Properties predicted by machine learning for materials that may not exist (not first-principles results):

ML-r2SCAN+rVV10 run on a-(SiO2)0.773(Ta2O5)0.123(Y2O3)0.104 (remark: a learned potential made the glass) finished: formation energy = -3.11 eV/atom